README: all listed values are machine-learned estimates of what the stated method would give and should not be cited as calculations or measurements. Some random noise has been added.

In the ML-estimated HSE06 description of the nearest-neighbour configuration of the Au interstitial and a single B atom replacing Zn in zinc-blende ZnSe, the complex binding energy (sum of the two neutral formation energies minus that of the neutral pair) is 1.7 eV.
The short answer is that the ML-estimated HSE06 binding energy (cost of moving the two defects far apart, all species neutral) for a defect pair in TiO2 (P42/mnm) with a vacancy on the Ti sublattice next to Mo substituting for Ti is 2.76 eV.
In the ML-estimated r2SCAN description of the interface between W(110) and rock salt-type TiN(110) containing 0.77 ML of Cl (remark: not checked against measurements), the relaxed work of adhesion is 2.01 J/m².
Question: For the nearest-neighbour configuration of the Li_i defect and one Pt atom in an interstitial position in GaP, what is the neutral-pair binding energy in ML-estimated HSE06? Answer: about 0.97 eV.
Applied to Re(0001) on rock salt-type NbN(001) with 1/3 ML of N between them (remark: not checked against measurements), ML-estimated r2SCAN gives the work of adhesion (energy per area to part the interface into relaxed surfaces, leaving the impurity where the energy is lower) as 2.2 J/m².
Result for the O-on-Se substitution next to Te occupying one Se site in ZnSe, ML-estimated HSE06 level, neutral complex binding energy: 0.5 eV.
In ML-estimated r2SCAN, the interface segregation energy (lowest-energy interface site minus semiconductor bulk site) associated with a single Ni interstitial where NiSi (MnP type) meets Ge(110) (remark: an idealized interface) is -1.7 eV.
Property: work of separation (relaxed, with the impurity staying on whichever surface gives the lower energy); system: NiAl(110) on YOF(0001) (rhombohedral oxyfluoride structure) with a sheet density of 6.0e14 Cl atoms per cm² where the two meet (remark: not checked against measurements); ML-estimated r2SCAN value: about 0.14 J/m2.
Note that the ML-estimated HSE06 total binding energy (neutral cluster relative to all its separate neutral parts, positive if bound) for a monovacancy with three N and one B substituted in its first shell in silicon is about 8.34 eV.
Estimated binding energy (separated minus paired, all defects neutral) for the Mo_B substitutional defect immediately neighbouring one Na atom in place of a host B atom in BAs (F-43m) (ML-estimated HSE06): 0.5 eV.
